Crystal	Symmetry	Functional	Remark	Predicted least direct gap [eV]
rhombohedral LaErO$_3$	R3c	ML-HSEsol	4f levels left out	6.1
tetragonal PdMo(NH$_3$)$_4$O$_4$	I4$_1$/amd	ML-HSE	-	4.7
triclinic C$_{19}$H$_{13}$IN$_2$	P$\bar{1}$	ML-HSE	-	3.2
trigonal RbMgRhI$_6$	P312	ML-HSE	-	2.4